Surrogate-model predictions

crystal  method  remark  separation work [J m⁻²]
BaZnOS(011) (Cmcm) covered by WC(10-11) (P-6m2)  ML-predicted r2SCAN+rVV10  this method failed a lab check: work of separation  1.74